Properties predicted by machine learning for materials that may not exist (not calculations).

With ML-DFT-r2SCAN, we obtain for Ag5In2 (space group Cccm, No. 66) (remark: without LO-TO splitting) a maximum zone-center phonon frequency (no LO-TO splitting) of 161 cm⁻¹.
Calculations on the In0.5Ga0.5As–GaAs0.75Sb0.25 heterointerface on GaP(001) with ML-HSE06+SOC (remark: this method failed a lab check) yield a conduction band offset of the second layer with respect to the first layer of 0.34 eV.
With ML-r2SCAN+rVV10, we obtain for amorphous zinc indium germanium oxide (Zn0.73In0.16Ge0.11O1.19) (remark: a learned potential made the glass) a material density of 5.68 g/cm3.
With ML-DFT-r2SCAN, we obtain for Sr3Au3Sb4 (space group C2/m) an estimated VBM–CBM gap of 0.00 eV.